Formula & Method & Remark & Work of separation [J/m^2] \\
\hline
Si-terminated La$_{2}$SiO$_{5}$(010)/Ag(111) interface & ML-r2SCAN+rVV10 & this method failed a lab check & 0.64 \\